Estimates, from a fitted model

Columns: ML-estimated Debye temperature θ_D [K]; ML-estimated thermal conductivity [W/(m K)]
K2Hf4S9 is 220 2.57
KRb2MnAlTe4 is 140 0.67
AlTaSi is 440 17.2
Sr0.92Ni4Sb8Sn4 is 270 13.7
Mn5N6 is 560 16.8
Pt2Al2La3N3 is 290 11.3
Bi2O is 150 8.4
Mg4P6Ru7 is 380 10.2